Compound; Space group; Theory; Hole polaron coupling constant (Froehlich alpha)
La₂HfSe₅; Pnma; ML-r2SCAN meta-GGA; 1.06
KInW₂O₈; P-3m1; ML-r2SCAN meta-GGA; 7.4
NbVO₅; P2₁/c; ML-r2SCAN meta-GGA; 4.4
YP2N4; Cc; ML-r2SCAN meta-GGA; 3.17